Estimates for ideal, clean interfaces

## NbIr (100)/Mg (0001) junction
ML-predicted r2SCAN+rVV10 results
work of separation: 3.53 J/m²

## SnF$_{4}$ (001)/PdSe$_{2}$ (001) junction
ML-predicted r2SCAN+rVV10 results
work of separation: 0.26 J/m²

## Ti$_{3}$O (0001)/TbZn (111) junction
ML-predicted r2SCAN+rVV10 results
work of separation: 3.33 J/m²

## Mo$_{2}$N (101)/Pt$_{2}$Si (100) junction
ML-predicted r2SCAN+rVV10 results
work of separation: 4.34 J/m²

## CdP$_{2}$ (010)/Li$_{2}$Te (110) junction
ML-predicted r2SCAN+rVV10 results
work of separation: 0.47 J/m²

## Mo$_{2}$GaC (0001)/MnIr (110) junction
ML-predicted r2SCAN+rVV10 results
work of separation: 5.31 J/m²

## Sb (0001)/VH$_{2}$ (111) junction
ML-predicted r2SCAN+rVV10 results
work of separation: 0.69 J/m²

## P-3m1 Ta2C(10-10) on R-3m RbHoS2(0001)
ML-predicted r2SCAN+rVV10 results
remark: this method failed a lab check: work of separation
work of separation: 0.4 J/m²

## bcc W (111)/CaAg (001) junction
ML-predicted r2SCAN+rVV10 results
work of separation: 2.39 J/m²

## ZrMo$_{2}$ (110)/GdAlO$_{3}$ (100) junction
ML-predicted r2SCAN+rVV10 results
remark: this method failed a lab check: work of separation
work of separation: 2.46 J/m²

## YB$_{4}$ (001)/Ni$_{3}$Si (110) junction
ML-predicted r2SCAN+rVV10 results
work of separation: 4.31 J/m²

## I4/mmm SrGa4(101) on Fm-3m LaP(100)
ML-predicted r2SCAN+rVV10 results
remark: this method failed a lab check: work of separation
work of separation: 1.25 J/m²